Estimated by a model fitted to DFT

Within estimated r2SCAN+rVV10, R-3m CaCN2(01-12) on I-4 BAsO4(100) is found to have a work of interfacial separation of 0.52 J m⁻². α-Pt₂Si (112) grown on cubic Yb (111) was studied in estimated r2SCAN+rVV10, where its work of interfacial separation equals 3.65 J m⁻². Within estimated r2SCAN+rVV10, La (111) on diamond-structured C (001) (remark: this method failed its lab check) is found to have a work of separation (WoS) of 3.16 J m⁻². Within estimated r2SCAN+rVV10, orthorhombic AlGaN₂ (110) [wurtzite (10-10)] grown on orthorhombic BaCu₂Se₂ (001) is found to have a work of interfacial separation of 1.33 J m⁻². hexagonal ZrB₂ (101̄1) grown on trigonal SrMg₂N₂ (0001) was studied in estimated r2SCAN+rVV10 (remark: this method failed a lab check: work of separation), where its work of interfacial separation equals 1.4 J m⁻². Imma SiB3(010) on P6222 CrSi2(10-10) was studied in estimated r2SCAN+rVV10, where its work of interfacial separation equals 3.08 J m⁻². Within estimated r2SCAN+rVV10, cubic ScSb (100) grown on cubic BaMoO₃ (111) is found to have a work of interfacial separation of 1.9 J m⁻². mullite-type Bi₂Al₄O₉ (010) grown on cubic ZnSe (110) was studied in estimated r2SCAN+rVV10, where its work of interfacial separation equals 0.41 J m⁻². Fm-3m LaSe(100) on Fd-3m Fe3O4(111) was studied in estimated r2SCAN+rVV10, where its work of interfacial separation equals 2.21 J m⁻². L10 MnPt (110) grown on cubic FeCo (110) was studied in estimated r2SCAN+rVV10, where its work of interfacial separation equals 4.06 J m⁻². cubic Ir (111) grown on rhombohedral KYS₂ (101̄4) was studied in estimated r2SCAN+rVV10 (remark: this method failed a lab check: work of separation), where its work of interfacial separation equals 1.44 J m⁻². Within estimated r2SCAN+rVV10, bcc Nb (110) grown on trigonal SiTe₂ (101̄0) is found to have a work of interfacial separation of 2.94 J m⁻². Within estimated r2SCAN+rVV10, tetragonal Ni₃P (110) grown on hexagonal Tc (101̄1) is found to have a work of interfacial separation of 4.05 J m⁻². Pm-3m LuPd(100) on P4/nmm Bi2OS2(001) was studied in estimated r2SCAN+rVV10 (remark: this method failed a lab check: work of separation), where its work of interfacial separation equals 3.3 J m⁻². Within estimated r2SCAN+rVV10, CoAl (110) on corundum-structured Ga₂O₃ (0001) (remark: this method failed a lab check: a work of adhesion's change between two substrates) is found to have a work of separation (WoS) of 1.34 J m⁻². Within estimated r2SCAN+rVV10, cubic AlAs (110) grown on rhombohedral NaRhO₂ (0001) is found to have a work of interfacial separation of 0.64 J m⁻².